Approximate values from a learned model for materials that may not exist (not simulated directly).

## CuAg3Po2O6 [P4/ncc]
ML-r2SCAN results
n-type DOS effective mass: 1.83 m_0

## cubic HfCoNiSn [F-43m, no. 216]
ML-r2SCAN results
spin polarization P of the electric current: 29 %

## orthorhombic Na(O2)Cl [Cmcm, no. 63]
ML-r2SCAN+rVV10 results
mass per unit volume: 2.22 g/cc

## rhombohedral Fr2Cd(SeO3)2 [R-3m, no. 166]
ML-r2SCAN results
Fröhlich α (electrons): 3.29

## orthorhombic MgZn3Ru8Se20 [Pca21, no. 29]
ML-r2SCAN + SOC results
linear spin-splitting coefficient of the conduction band: 0.0824 eV Å

## cubic Sc4CrAu3 [I-43m, no. 217]
ML-r2SCAN results
volume dependence of the magnetic moment, ∂ln m/∂ln V: 0.91

## Sr2CaZr3F18 [I4/m]
ML-r2SCAN results
intensity of the strongest IR band: 1949 km/mol

## monoclinic P8H20N6Pt2 [Cc, no. 9]
ML-r2SCAN+rVV10 results
spacing of the two lowest CBs: 0.14 eV

## tetragonal ZrTiAs2 [I41/amd, no. 141]
ML-r2SCAN results
spectral reflectance R(λ) at 633 nm: 41.2 %

## Pm-3n Cr3Si(110) with an I4/mmm Pt2Si(101) overlayer
ML-r2SCAN+rVV10 results
ΔΦ (Pt2Si relative to Cr3Si): 0.90 eV

## La3In2Ge2 [Pna21]
ML-r2SCAN results
real part of the dielectric function at 633 nm: 4.3

## monoclinic ScTaO4 (100) surface [P21/c, no. 14]
ML-r2SCAN results
estimated surface bandgap Eg: 3.22 eV

## monoclinic AgPtTe4 [P2/m, no. 10]
ML-r2SCAN+rVV10 results
solar-weighted absorptance of an optically thick sample: 31.9 %

## RbSiSnAuS5 [C2/m]
ML-r2SCAN+rVV10 shifted to the HSE06 gap results
long-wavelength birefringence: 0.203

## cubic Sr2PtTiO6 [Fm-3m, no. 225]
ML-r2SCAN + SOC results
valence-band linear Rashba/Dresselhaus spin-splitting coefficient: 0.0000 eV Å

## cubic K6Ba3Bi5 [P4332, no. 212]
ML-r2SCAN+rVV10 results
optical dielectric constant (imaginary part, 633 nm): 3.7